Calculated results with some random noise added

At the approximate hybrid DFT (HSE06) level, a nitrogen–gallium divacancy in wurtzite gallium nitride shows an E_bind (isolated defects minus complex) for V_Ga⁻² + V_N⁺¹ -> (V_Ga–V_N)⁻¹ of 2.95 eV.